Surrogate-model predictions

ML-predicted r2SCAN+rVV10 run on TaB2(10-12)/MgSiAs2(101) interface (remark: this method failed a lab check: work of separation) finished: work of separation = 2.46 J/m²
ML-predicted r2SCAN+rVV10 run on NiMnSb(111)/Mo3Te4(01-12) interface finished: work of separation = 1.49 J/m²
ML-predicted r2SCAN+rVV10 run on AgScO2(0001)/trigonal SiO2(10-10) interface finished: work of separation = 1.54 J/m²
ML-predicted r2SCAN+rVV10 run on CdTe(100)/Ag2SiS3(001) interface finished: work of separation = 0.63 J/m²
ML-predicted r2SCAN+rVV10 run on Li(110)–PdCoO2(01−12) interface (remark: this method has passed no lab check, and failed one on pairs that react) finished: work of separation = 2.59 J/m²
ML-predicted r2SCAN+rVV10 run on NbB2(10-11)/BaF2(110) interface (remark: this method failed a lab check: work of separation) finished: work of separation = 0.87 J/m²
ML-predicted r2SCAN+rVV10 run on Nb3B4(001)/TaAs(001) interface finished: work of separation = 4.27 J/m²
ML-predicted r2SCAN+rVV10 run on Rb2O(110)/BaTe(100) interface finished: work of separation = 0.58 J/m²